Rough figures, taken from calculations and perturbed at random.

According to approximate PBE0, the transition level above valence band (-1/-3) for N on O's site next to a vacancy of O in HfSiO4 (I41/amd) equals about 7.3 eV.
Based on approximate r2SCAN+rVV10 with HSE06 band edges, the electron barrier from the lower sheet into the upper for the PtS2/PtSe2 vdW heterojunction is estimated at 0.34 eV.
Next is the (Mn_Ga–P_N) defect complex in hexagonal GaN, where approximate hybrid DFT (HSE06) puts the binding energy (positive if they attract) (Fermi level at the valence band's top) at about 0.4 eV.
If approximate hybrid DFT (HSE06) is used for the (F_O–F_O) defect complex in HfZrO4 (#7, ordered alloy phase), the resulting metastable transition level below conduction band (+2/+1) is about 0.4 eV.
Approximate hybrid DFT (HSE06) puts the transition level below conduction band (+4/+3) for C on O's site next to Y on Al's site in alpha-Al2O3 (R-3c) (remark: C_O–Y_Al(+4) may not be converged; the host may rearrange around C_O–Y_Al(+4)) at 6.56 eV.
The value we adopt for the approximate r2SCAN+rVV10 work of separation of trigonal CaI2(0001) with a tetragonal TeO2(110) overlayer is about 0.32 J/m².
For the (V_O–H_i) defect complex in α-Al2O3, approximate hybrid DFT (HSE06) gives the transition level below conduction band (-1/-3) as 0.3 eV.
System: the (Al_Hf–Ta_Hf) defect complex in monoclinic HfO2 (#14); functional: approximate hybrid DFT (HSE06); transition level above valence band (-1/-2): 5.1 eV.
The value we adopt for the approximate r2SCAN+rVV10 with HSE06 band edges conduction offset (film less substrate) of F-43m GaP(110) on P4mm PbTiO3(100) is 0.57 eV.
In this work, the transition level above valence band (-1/-2) for Ti on Hf's site in HfZrO4 (Pc, an ordered alloy) at the approximate hybrid DFT (HSE06) level is about 5.49 eV.
Here the lowest energy found relative to the nearest pair (charge +4, 4.36 Å apart) for the (S_C–S_C) defect complex in 4H-SiC (remark: S_C–S_C(+4) may not be converged) is given by approximate DFT (r2SCAN) as -0.52 eV.
The approximate DFT (r2SCAN) functional places the free energy of segregation to grain boundaries for Tl in Cu at 650 K at -0.5 eV.
Here the binding energy (positive if they attract) (Al_Zr(-1) + La_Zr(-1) → Al_Zr–La_Zr(-2)) for the (Al_Zr–La_Zr) defect complex in HfZrO4 (#7, ordered alloy phase) is given by approximate PBE0 as about -0.2 eV.
Going by approximate hybrid DFT (HSE06), the binding energy (positive if they attract) (Fermi level at mid-gap) for the (Zn_Cu–Zn_Cu) defect complex in cuprite (Cu2O) should be 0.34 eV.
The approximate r2SCAN+rVV10 with HSE06 band edges hole barrier for the cubic CoGa(111)/rhombohedral RbHoO2(0001) interface (remark: this method failed a lab check: a barrier's change between two metals on one substrate; 4f levels left out) is about 0.9 eV.
In the approximate hybrid DFT (HSE06) description of carbon replacing germanium or silicon at the interface of Si0.5Ge0.5 grown on (001)-oriented germanium (1.55·10¹⁴ at./cm²) (remark: the alloy is an ordered stand-in), the energy relative to the main interface site (in place of Ge, in the interior of Si0.5Ge0.5) is 0.0 eV.
Approximate hybrid DFT (HSE06) puts the segregation energy (from the interior of In0.5Al0.5As) for Cl as an interstitial at the interface of In0.5Al0.5As on InP(001) (1.43×10¹⁴ per cm²) (remark: a nearly equal site gives another shift) at about 0.11 eV.
We report the approximate DFT (r2SCAN) segregation energy (from the interior of Si0.75Ge0.25) for sulfur occupying germanium or silicon sites at the interface of silicon grown on (001)-oriented Si0.75Ge0.25 (1.66·10¹⁴ at./cm²) (remark: the alloy is an ordered stand-in) as about 0.0 eV.
